Estimates from a network trained on simulations:

| crystal | space group | system | method | remark | result |
|---|---|---|---|---|---|
| a-SiMgON (26 at.% Si, 14 at.% Mg, 48 at.% O and 12 at.% N) | - | - | ML-DFT-r2SCAN | a learned potential made the glass | formation energy -2.50 eV/atom |
| Ag-Sn-Ge-Si amorphous alloy (29 at.% Sn, 18 at.% Ge and 7 at.% Si, balance Ag) | - | - | ML-r2SCAN with HSE06's shift | a learned potential made the glass; this method failed a lab check | estimated Tauc gap 1.00 eV |
| Hf11TiN16 | P-4 | - | ML-DFT-r2SCAN | - | mean electron mass 0.62 m_e |
| film of PbI2(0001) on PbBrF(001) | - | - | ML-r2SCAN+rVV10 with HSE06 band edges | - | valence offset (film less substrate) 1.08 eV |
| In in Ru at 850 K | - | - | ML-DFT-r2SCAN | - | free energy of segregation to grain boundaries -0.72 eV |
| Ni3TeS3F | P4_1, #76 | - | ML-DFT-r2SCAN | without LO-TO splitting | top optical phonon 426 cm-1 |
| a-Hf-Ti-Sc-Ga-O (cation ratio Hf:Ti:Sc:Ga = 77:11:8:4) | - | - | ML-r2SCAN with HSE06's shift | a learned potential made the glass; this method failed a lab check | estimated Tauc gap 4.41 eV |
| Zn2GeSiP4 | I-4, #82 | - | ML-DFT-r2SCAN | - | static permittivity 11.7 |
| Ba3Na2TaAs3O5 | P-1, #2 | - | an ML model of an optimally tuned hybrid with spin-orbit coupling | - | estimated band gap 1.57 eV |
| Cu2ZnGa2S5 | Cm, #8 | at 300 K | ML-DFT-r2SCAN | - | isotopically pure lattice thermal conductivity 10.5 W/(m K) |
| GdRuO4 | P2/c | - | ML-r2SCAN and HSE06 | - | static permittivity 21.8 |
| S2Ru2In4As3Si2 | I4/mmm, #139 | - | ML-DFT-r2SCAN | - | estimated band gap 0.00 eV |
| ScIrGa3 | Pm-3m, #221 | - | ML-DFT-r2SCAN | - | plasma frequency 3.29 eV |
| AgBeInS3 | Cm | - | ML-DFT-r2SCAN | - | electronic permittivity by r2SCAN 6.03 |
| LaScO3/Ba0.5Sr0.5Zr0.5Sn0.5O3 interface (substrate: AgTa0.25Nb0.75O3(001)) | - | - | an ML model of a dielectric-dependent hybrid + SOC | this method failed a lab check | electron barrier from the first layer into the second -0.01 eV |
| ZrAl3/F-terminated diamond(111) metal-semiconductor junction | - | - | ML-DFT-r2SCAN | - | interface energy -4.02 J/m² |
| Sc2ZnGa5 | P4/mmm, #123 | - | ML-DFT-r2SCAN | - | shear modulus 60 GPa |
| SrDy3Fe4 | Pmmn, #59 | - | ML-r2SCAN+rVV10 | - | shear modulus 21.9 GPa |
| CaCd3Se4 | P-43m, #215 | Al-for-Cd substitution, in the growth that favours it most | ML-r2SCAN with HSE06 band edges | further charges may be stable | formation energy with Fermi level in mid gap -0.45 eV |
| F-43m CdSe(110) on Pmc21 AlGaN2(100) [wurtzite (11-20)] | - | - | ML-r2SCAN+rVV10 with HSE06 band edges | - | valence offset (film less substrate) 0.91 eV |
| film of SrAs(10-10) on ZrMo2O8(11-1) | - | - | ML-r2SCAN+rVV10 with HSE06 band edges | - | valence offset (film less substrate) 3.69 eV |
| Pt(100) on top of CdP2(010) | - | - | ML-r2SCAN+rVV10 with HSE06 band edges | this method failed a lab check | electron barrier 1.25 eV |
| NiSi2(111) on top of Ca3SiO(100) | - | - | ML-r2SCAN+rVV10 with HSE06 band edges | this method failed a lab check | electron barrier 0.82 eV |
| CuAu(101) on SiO2(0001) (quartz structure) | - | - | ML-r2SCAN+rVV10 | this method failed a lab check | work of separation 0.33 J/m² |